A machine-learned model estimated all of the following values to approximate the stated functional; they are not calculations or measurements. Some random noise has been added.

When a single H atom replacing O as a nearest neighbour of a single Cu interstitial in Ga2O3 is treated with ML-predicted HSE06, the pair binding energy (neutral charge states, negative if unbound) is 1.70 eV.
The ML-predicted r2SCAN prediction for the interface segregation energy (referenced to the dopant inside the semiconductor, negative if the best interface site attracts it) of a substitutional As atom at the interface of SiGe3(001) with an overlayer of amorphous Y0.9Hf0.1O1.55 (remark: an idealized interface; a learned potential made the glass) is -0.5 eV.
In the case of the Na_Ge substitutional defect directly beside Pd substituting for Si in SiGe (F-43m), the pair binding strength (energy by which the neutral pair lies below its separate neutral constituents) from ML-predicted HSE06 is about 1.9 eV.
ML-predicted HSE06 predicts the pair binding energy (energy of the isolated neutral defects minus that of the neutral pair) for the first-neighbour pair formed by Pd at a site normally held by Si and the Sn-on-Si substitution in silicon to be 0.09 eV.
In the ML-predicted HSE06 description of a single Ru interstitial and N at a site normally held by Si side by side in SiGe, ordered as zinc blende (the real alloy is random), the neutral binding energy (referenced to the two isolated neutral defects, positive if pairing is favoured) is 0.84 eV.
Modelling the complex formed when an extra Pt atom between lattice sites joins a monovacancy with three In substituted in its first shell in germanium (remark: all defects neutral) with ML-predicted HSE06, one finds that the stepwise interstitial binding energy is 1.89 eV.
For reference, the ML-predicted r2SCAN+rVV10 film-substrate work of separation (including relaxation, with the impurity remaining on the surface where it is more stable) for Hf(0001) bonded to ZrO2(210) (polar orthorhombic hafnia structure) with H at 6.0 atoms per nm² in between (remark: this method failed a lab check: a work of adhesion's change between two substrates) is 1.9 J/m2.
For the pair dissociation energy (energy needed to split the neutral pair into isolated neutral defects) for the nearest-neighbour pair of Zn occupying one Ge site and a single Pt atom replacing Si in SiGe (F-43m), the ML-predicted HSE06 value is 0.3 eV.
Method: ML-predicted HSE06; property: pair binding strength (energy by which the neutral pair lies below its separate neutral constituents); structure: As at a site normally held by O and an extra Sc atom between lattice sites on neighbouring sites in Si2N2O (Cmc21); value: 4.8 eV.
For a system consisting of a single Mo atom replacing Sn adjacent to F at an interstitial site in rutile SnO2, the ML-predicted HSE06 complex binding energy (sum of the two neutral formation energies minus that of the neutral pair) is about 1.96 eV.
For the defect-defect binding energy of Cu at an interstitial site directly beside a single Zr interstitial in SnO2 (remark: all defects neutral), ML-predicted HSE06 yields about -0.4 eV.
The ML-predicted r2SCAN data give the interface segregation energy for one Au atom in an interstitial position sitting between the Re film and the Si(110) surface (remark: an idealized interface) as -2.3 eV.
What does ML-predicted HSE06 give for the defect-pair binding energy of germanium containing Mn on a host lattice site and one vanadium atom in an interstitial position as nearest neighbours (remark: all defects neutral)? about 3.0 eV.
The ML-predicted r2SCAN data give the relaxed interfacial work of separation for the Ag(111)/ZrO2-ended BaZrO3(001) (cubic perovskite structure) stack with O at 0.54 monolayer coverage between the layers (remark: not checked against measurements) as about 1.00 J/m2.
We consider the nearest-neighbour pair of substitutional Hf and a single Na interstitial in C (Fd-3m), for which the ML-predicted HSE06 complex binding energy (sum of the two neutral formation energies minus that of the neutral pair) is 2.0 eV.
Here the defect-defect binding energy for a pair of adjacent defects in SiGe, ordered as zinc blende (the real alloy is random) comprising the Ag interstitial and the N_Si substitutional defect (remark: all defects neutral) is given by ML-predicted HSE06 as 1.2 eV.
